Q: What does ML-r²SCAN+U and HSE06 give for monoclinic TiMgRh2O6 (P21/c, no. 14)?
A: The infrared intensity IIR of the strongest IR-active phonon is 1551 km/mol.

Q: What does ML-r2SCAN give for orthorhombic Mo3Al2O12 (Pbcn, no. 60)?
A: The infrared intensity IIR of the strongest IR-active phonon is 2577 km/mol.

Q: What does ML-r2SCAN give for orthorhombic TiCa2Sr6Ba4O14 (Cmc21, no. 36)?
A: The infrared intensity IIR of the strongest IR-active phonon is 2238 km/mol.

Task: estimate the ML-r2SCAN result for monoclinic Ga2Si2O7 (C2/c, no. 15).
Answer: infrared intensity IIR of the strongest IR-active phonon 1508 km/mol

Q: What does ML-r2SCAN give for monoclinic Al2CaSiO6 (P21/c, no. 14)?
A: The infrared intensity IIR of the strongest IR-active phonon is 817 km/mol.

Q: What does ML-r2SCAN give for orthorhombic ZrSr2O4 (Pbca, no. 61)?
A: The infrared intensity IIR of the strongest IR-active phonon is 1007 km/mol.

Task: estimate the ML-r²SCAN+U and HSE06 result for HgWO4 (C2/c).
Answer: infrared intensity IIR of the strongest IR-active phonon 1759 km/mol

Q: What does ML-r2SCAN give for ZnGe2O5 (C2/c)?
A: The infrared intensity IIR of the strongest IR-active phonon is 952 km/mol.

Q: What does ML-r²SCAN+U+rVV10 and HSE06 give for triclinic Ge10H16CoO10 (P-1, no. 2)?
A: The infrared intensity IIR of the strongest IR-active phonon is 3709 km/mol.

Task: estimate the ML-r2SCAN result for LiSr3PO6 (R-3c).
Answer: infrared intensity IIR of the strongest IR-active phonon 1950 km/mol

Task: estimate the ML-r²SCAN+rVV10 and r²SCAN result for Sr3RuO (P63/mmc).
Answer: infrared intensity IIR of the strongest IR-active phonon 1176 km/mol

Q: What does ML-r²SCAN+U and HSE06 give for monoclinic Li2MnS2O8?
A: The infrared intensity IIR of the strongest IR-active phonon is 1717 km/mol.

Q: What does ML-r²SCAN+rVV10 and r²SCAN give for CuCd2GaTe4 (I-4)?
A: The infrared intensity IIR of the strongest IR-active phonon is 325 km/mol.

Task: estimate the ML-r²SCAN+U and HSE06 result for trigonal Lu2Zn4S6O25 (P-3, no. 147).
Answer: infrared intensity IIR of the strongest IR-active phonon 7303 km/mol

Task: estimate the ML-r²SCAN+rVV10 and r²SCAN result for MgCN3H6Br3 (C2/c).
Answer: infrared intensity IIR of the strongest IR-active phonon 1334 km/mol

Q: What does ML-r2SCAN give for monoclinic CuLa2Se4 (P21/c, no. 14)?
A: The infrared intensity IIR of the strongest IR-active phonon is 255 km/mol.

Task: estimate the ML-r²SCAN+U and HSE06 result for MnAl4O8 (C2/m).
Answer: infrared intensity IIR of the strongest IR-active phonon 2470 km/mol

Q: What does ML-r²SCAN+U and HSE06 give for Co2Fe3CrO8 (P-4)?
A: The infrared intensity IIR of the strongest IR-active phonon is 2776 km/mol.

Q: What does ML-r²SCAN+U and HSE06 give for triclinic MnSmGeF5 (P-1, no. 2)?
A: The infrared intensity IIR of the strongest IR-active phonon is 527 km/mol.

Q: What does ML-r²SCAN+U and HSE06 give for trigonal CrYTeO6 (P-31c, no. 163)?
A: The infrared intensity IIR of the strongest IR-active phonon is 2261 km/mol.

Q: What does ML-r²SCAN+U and HSE06 give for Cd2VWO6 (C2/m)?
A: The infrared intensity IIR of the strongest IR-active phonon is 2147 km/mol.

Task: estimate the ML-r²SCAN+rVV10 and r²SCAN result for CsSrCl3 (Pnma).
Answer: infrared intensity IIR of the strongest IR-active phonon 141 km/mol

Task: estimate the ML-r²SCAN+U and HSE06 result for orthorhombic W2PdFeO6 (Cmmm, no. 65).
Answer: infrared intensity IIR of the strongest IR-active phonon 2245 km/mol

Task: estimate the ML-r²SCAN+rVV10 and r²SCAN result for orthorhombic VNaK2S4 (Fddd, no. 70).
Answer: infrared intensity IIR of the strongest IR-active phonon 585 km/mol

Task: estimate the ML-r²SCAN and HSE06 result for Dy3CdAlS7 (P63).
Answer: infrared intensity IIR of the strongest IR-active phonon 1097 km/mol

Q: What does ML-r²SCAN+rVV10 and r²SCAN give for tetragonal PtCs2Cl4 (P4/mmm, no. 123)?
A: The infrared intensity IIR of the strongest IR-active phonon is 157 km/mol.

Q: What does ML-r²SCAN and HSE06 give for monoclinic Mn2Ba2LiN3 (C2/c, no. 15)?
A: The infrared intensity IIR of the strongest IR-active phonon is 1499 km/mol.

Q: What does ML-r²SCAN+U and HSE06 give for rhombohedral MnZnPb3O6 (R-3c, no. 167)?
A: The infrared intensity IIR of the strongest IR-active phonon is 2644 km/mol.

Q: What does ML-r2SCAN give for monoclinic RbLa2N15 (P2/c, no. 13)?
A: The infrared intensity IIR of the strongest IR-active phonon is 5598 km/mol.

Task: estimate the ML-r²SCAN+rVV10 and r²SCAN result for orthorhombic Sr4SbNTe (Cmcm, no. 63).
Answer: infrared intensity IIR of the strongest IR-active phonon 1452 km/mol

Task: estimate the ML-r²SCAN+rVV10 and r²SCAN result for rhombohedral Ga2Cd3Zn3As2S14 (R-3c, no. 167).
Answer: infrared intensity IIR of the strongest IR-active phonon 1415 km/mol

Q: What does ML-r²SCAN+rVV10 and r²SCAN give for ZnY2Se4 spinel?
A: The infrared intensity IIR of the strongest IR-active phonon is 1280 km/mol.